Within ML-r²SCAN with HSE06 band edges, the ErAu2/Ga2AsSb(001) interface (remark: this method failed a lab check; 4f levels left out) is found to have a barrier height Φ_Bn of -0.1 eV.
Within ML-r²SCAN with HSE06 band edges, the YTe/AlN(000-1) interface (remark: this method failed a lab check) is found to have a barrier height Φ_Bn of 2.1 eV.
Within ML-r²SCAN with HSE06 band edges, the Ta2Ni/ZnTe(001) interface (remark: this method failed a lab check) is found to have a barrier height Φ_Bn of 1.5 eV.
Within ML-r²SCAN with HSE06 band edges, YRh5 on β-Ga2O3(001) (remark: this method failed a lab check) is found to have a barrier height Φ_Bn of 0.3 eV.
Within ML-r²SCAN with HSE06 band edges, the IrSi/ZnO(000-1) interface (remark: this method failed a lab check) is found to have a barrier height Φ_Bn of 0.2 eV.
Hf2Ni on GaAs(001) was studied in ML-r²SCAN with HSE06 band edges (remark: this method failed a lab check), where its barrier height Φ_Bn equals 0.5 eV.
Within ML-r²SCAN with HSE06 band edges, the ZrGe2/β-Ga2O3(-201) interface (remark: this method failed a lab check) is found to have a barrier height Φ_Bn of -0.1 eV.
Within ML-r²SCAN with HSE06 band edges, ScH2 on GaAs(001) (remark: this method failed a lab check) is found to have a barrier height Φ_Bn of 0.4 eV.
Within ML-r²SCAN with HSE06 band edges, Ru2B3 on Si(110), with segregated Sn (remark: this method failed a lab check) is found to have a barrier height Φ_Bn of 0.5 eV.
Within ML-r²SCAN with HSE06 band edges, the LaSe/GaSb(001) interface (remark: this method failed a lab check) is found to have a barrier height Φ_Bn of 0.5 eV.
Within ML-r²SCAN with HSE06 band edges, NbCrN on Si(001) (remark: this method failed a lab check) is found to have a barrier height Φ_Bn of 0.5 eV.
Within ML-r²SCAN with HSE06 band edges, the ZrCr2/c-BN(001) interface (remark: this method failed a lab check) is found to have a barrier height Φ_Bn of 3.4 eV.